These calculated values have been blurred a little, so none is exact.

The entry for an interstitial fluorine atom at the interface of Al<sub>0.25</sub>Ga<sub>0.75</sub>As grown on (001)-oriented GaAs (1.56×10¹⁴ per cm²) records the approximate HSE06 segregation energy E<sub>seg</sub> from the Al<sub>0.25</sub>Ga<sub>0.75</sub>As interior as 0.0 eV.
The approximate HSE06 number for the segregation energy E<sub>seg</sub> from the GaSb interior of scandium substituted for gallium at the interface of InAs grown on GaSb(001) (1.33×10¹⁴ per cm²) is -0.01 eV.
With approximate HSE06, the segregation energy E<sub>seg</sub> from the GaP interior for the fluorine interstitial defect at the interface formed by GaP on the (001) face of silicon (1.69×10¹⁴ per cm²) is about -0.62 eV.
Approximate r2SCAN predicts the segregation energy E<sub>seg</sub> from the InP interior for Cd in place of Ga or In at the interface of In0.5Ga0.5As on InP(001) (0.72×10¹⁴ per cm²) to be -0.2 eV.
When Ga incorporated on Ge or Si sites at the boundary between the Ge layer and the underlying Si(110) (1.59×10¹⁴ per cm²) is treated with approximate r2SCAN, the dopant segregation energy (interface minus Si bulk) is about -0.5 eV.
The approximate HSE06 value of the dopant segregation energy (interface minus Si bulk) for substitutional N on Ge or Si sites at the Si<sub>0.75</sub>Ge<sub>0.25</sub>/Si(001) interface (1.69×10¹⁴ per cm²) (remark: another sort of site lies lower; the alloy is an ordered stand-in; a nearly equal site gives another shift) is about -0.12 eV.
Within the approximate HSE06 approximation, the segregation energy E<sub>seg</sub> from the InP interior for O substituting for As or P at the In<sub>0.5</sub>Al<sub>0.5</sub>As/InP(001) interface (1.43×10¹⁴ per cm²) takes the value about -0.27 eV.
The table lists the approximate r2SCAN segregation energy E<sub>seg</sub> from the Al<sub>0.5</sub>Ga<sub>0.5</sub>As interior for B substituting for Al or Ga at the Al<sub>0.5</sub>Ga<sub>0.5</sub>As/GaAs(001) interface (1.56×10¹⁴ per cm²) as about -0.06 eV.
This section concerns the bromine interstitial defect at the interface formed by GaAs on the (110) face of germanium (1.46×10¹⁴ per cm²) (remark: another sort of site lies lower), whose dopant segregation energy (interface minus Ge bulk) in approximate r2SCAN is about -0.31 eV.
Approximate r2SCAN puts the segregation energy E<sub>seg</sub> from the InP interior for C in place of As or P at the interface of In0.5Ga0.5As on InP(001) (1.43×10¹⁴ per cm²) at about -0.21 eV.
For a system consisting of substitutional Be on Ge or Si sites at the Si<sub>0.75</sub>Ge<sub>0.25</sub>/Si(001) interface (1.69×10¹⁴ per cm²) (remark: the alloy is an ordered stand-in), the approximate r2SCAN segregation energy E<sub>seg</sub> from the Si<sub>0.75</sub>Ge<sub>0.25</sub> interior is 0.1 eV.
Method: approximate r2SCAN; property: dopant segregation energy (interface minus Si bulk); structure: the sodium interstitial defect at the interface formed by Si<sub>0.5</sub>Ge<sub>0.5</sub> on the (001) face of silicon (0.84×10¹⁴ per cm²) (remark: the alloy is an ordered stand-in); value: about -0.28 eV.
Next is substitutional S on Ge or Si sites at the Si<sub>0.75</sub>Ge<sub>0.25</sub>/Si(110) interface (1.19×10¹⁴ per cm²) (remark: the alloy is an ordered stand-in), where approximate HSE06 puts the dopant segregation energy (interface minus Si bulk) at about -0.1 eV.
The approximate r2SCAN prediction for the segregation energy E<sub>seg</sub> from the In<sub>0.5</sub>Ga<sub>0.5</sub>As interior of substitutional Cd on the Al, Ga or In site at the In<sub>0.5</sub>Al<sub>0.5</sub>As/In<sub>0.5</sub>Ga<sub>0.5</sub>As(001) heterointerface (1.44×10¹⁴ per cm²) is 0.01 eV.
